{"formula": "Cu1 Ge1 Se5 Sr5", "sg": "Pm, #6", "xc": "ML-r2SCAN meta-GGA", "bulk modulus [GPa]": 43.3}
{"formula": "Ge1 S1 Se4 Sn1 Y6", "sg": "P4/nmm, #129", "xc": "ML-r2SCAN meta-GGA", "bulk modulus [GPa]": 76}